Machine-learning estimates, not calculations

{"formula": "rhombohedral NiS(101̄1)/tetragonal MoO₂(100) interface", "xc": "estimated r2SCAN+rVV10", "interface separation energy [J m⁻²]": 1.45}